According to ML-HSE, BiMoO4 [No. 2] has a high-frequency relative permittivity of 6.40.
According to ML-HSE, InZrTaN4 [No. 76] has a high-frequency relative permittivity of 8.5.
At the ML-HSE level, SrMn4O8 [No. 44] shows a high-frequency relative permittivity of 4.87.
According to ML-HSE, ordered In0.5Al0.5Br2 [No. 62] has a high-frequency relative permittivity of 3.52.
At the ML-PBEsol+U level, Sr3HfO5 [No. 2] shows a high-frequency relative permittivity of 3.87.
At the ML-HSE level, RbU2O6 [No. 99] shows a high-frequency relative permittivity of 4.23.
According to ML-r²SCAN, Cu2MnSiTeSe3 [No. 8] has an electronic dielectric permittivity εel (r2SCAN meta-GGA) of 8.6.
According to ML-r²SCAN, Ba10Sn2B6Se2S19 [No. 15] has an electronic dielectric permittivity εel (r2SCAN meta-GGA) of 5.10.
According to ML-r²SCAN, BaPb(BO3)2 [No. 148] has a high-frequency relative permittivity of 3.56.
According to ML-HSE, CoFe3(PO4)4 [No. 6] has a high-frequency relative permittivity of 3.62.
According to ML-HSE, BiTiRuO6 [P312] has a high-frequency relative permittivity of 7.20.
At the ML-r2SCAN+U and HSE06 level, TlIn(BO3)2 [No. 148] shows a high-frequency relative permittivity of 3.70.
According to ML-r²SCAN, Be2MgTiS4 [No. 121] has a high-frequency relative permittivity of 6.66.
According to ML-r²SCAN, Mg2Cd8HgSe6S5 [P21/c] has an electronic dielectric permittivity εel (r2SCAN meta-GGA) of 5.81.
At the ML-HSEsol level, Cd3NiSe4 [No. 215] shows a high-frequency relative permittivity of 6.59.
According to ML-HSE, SrHfMnSiO7 [No. 20] has a high-frequency relative permittivity of 4.13.
At the ML-HSE level, LaGdMnAlO6 [No. 4] shows a high-frequency relative permittivity of 4.57.
According to ML-r²SCAN, SrBi2Se4 [Pnma] has an electronic dielectric permittivity εel (r2SCAN meta-GGA) of 11.2.
According to ML-HSE, CoMnTi2O6 [R3] has a high-frequency relative permittivity of 5.47.
At the ML-r²SCAN level, Hf2TaMn2Ga2SbO16 [No. 5] shows an electronic dielectric permittivity εel (r2SCAN meta-GGA) of 5.45.
At the ML-r²SCAN level, ZnBi2S4 [No. 111] shows an electronic dielectric permittivity εel (r2SCAN meta-GGA) of 9.5.
At the ML-r²SCAN level, Nb3Cu9Si2O16 [No. 1] shows an electronic dielectric permittivity εel (r2SCAN meta-GGA) of 5.58.
At the ML-HSE06, on the structure from r2SCAN level, Tm(SeO3)Cl [No. 62] shows a high-frequency dielectric constant (HSE06) of 3.04.
According to ML-r²SCAN, Zn3HgTe4 [I-42m] has an electronic dielectric permittivity εel (r2SCAN meta-GGA) of 8.8.
At the ML-r²SCAN level, Ba3La3Tl4Cu3S11 [P21] shows an electronic dielectric permittivity εel (r2SCAN meta-GGA) of 6.94.
According to ML-r2SCAN+U and HSE06, Ca6Nb3VCo2O18 [No. 5] has a high-frequency relative permittivity of 4.53.
According to ML-HSE, SrLaInSnO6 [Pc] has a high-frequency relative permittivity of 3.99.
At the ML-r²SCAN level, Ag2SnTeS2 [No. 143] shows an electronic dielectric permittivity εel (r2SCAN meta-GGA) of 9.4.
At the ML-HSE level, SnPbW4O16 [P1] shows a high-frequency relative permittivity of 4.71.
At the ML-r²SCAN level, LiPdF5 [No. 15] shows a high-frequency relative permittivity of 3.21.
At the ML-HSE level, NaPb2HoO6 [Pmc21] shows a high-frequency relative permittivity of 4.80.
According to ML-HSE, K2CeAg2S4 [No. 12] has a high-frequency relative permittivity of 5.42.